Machine-learning estimates, not calculations

## cubic LaPd3 (110)/cubic Lu2Ti2O7 (110) interface
ML-predicted r2SCAN+rVV10 results
remark: this method failed a lab check: work of separation
W_sep: 1.4 J m-2

## L12 ScRh3 (110)/tetragonal Ni2B (101) interface
ML-predicted r2SCAN+rVV10 results
W_sep: 4.4 J m-2

## Cmcm ZrGe2(010) on I-42m NiSi3P4(100)
ML-predicted r2SCAN+rVV10 results
remark: this method failed a lab check: work of separation
W_sep: 2.3 J m-2

## Fm-3m Al(110) on Im-3m Fe(100)
ML-predicted r2SCAN+rVV10 results
W_sep: 4.6 J m-2

## γ-Bi2MoO6 (110)/tetragonal MgAs4 (100) interface
ML-predicted r2SCAN+rVV10 results
W_sep: 0.8 J m-2

## body-centered tetragonal In (110)/hexagonal Mg (10-10) interface
ML-predicted r2SCAN+rVV10 results
W_sep: 1.2 J m-2

## tetragonal Hf5Te4 (110)/cubic BaF2 (110) interface
ML-predicted r2SCAN+rVV10 results
remark: this method failed a lab check: work of separation
W_sep: 0.7 J m-2

## Mg(0001) on BeO(10−10) (wurtzite structure)
ML-predicted r2SCAN+rVV10 results
remark: this method failed a lab check: a work of adhesion's change between two substrates
W_sep: 0.4 J m-2

## δ-Ni2Si (001)/hexagonal Co (0001) interface
ML-predicted r2SCAN+rVV10 results
W_sep: 4 J m-2

## pyrochlore La2Sn2O7 (100)/scheelite CaWO4 (001) interface
ML-predicted r2SCAN+rVV10 results
W_sep: 1.2 J m-2

## Fm-3m YH2(111) on P63mc ZnO(0001)A
ML-predicted r2SCAN+rVV10 results
remark: this method failed a lab check: work of separation
W_sep: 3 J m-2

## tetragonal Ni2B (101)/hexagonal PdTe (10-10) interface
ML-predicted r2SCAN+rVV10 results
W_sep: 2.2 J m-2

## hexagonal NbSi2 (10-10)/hexagonal Ru2B3 (10-12) interface
ML-predicted r2SCAN+rVV10 results
W_sep: 4.1 J m-2

## V (110)/NbC (001) (rock salt structure)
ML-predicted r2SCAN+rVV10 results
remark: this method has passed no lab check, and failed one on pairs that react
W_sep: 4.4 J m-2

## orthorhombic Zr2Se (010)/orthorhombic Mo2C (101) interface
ML-predicted r2SCAN+rVV10 results
W_sep: 3.8 J m-2

## hexagonal Hf2S (0001)/cubic Si (111) interface
ML-predicted r2SCAN+rVV10 results
remark: this method failed a lab check: work of separation
W_sep: 3.7 J m-2